# Approximate values from a learned model for materials that may not exist

monoclinic HgZnMg<sub>4</sub>As<sub>4</sub> (P2<sub>1</sub>/m, No. 11)
functional: ML-r2SCAN
electron mass (along c): 0.244 m_e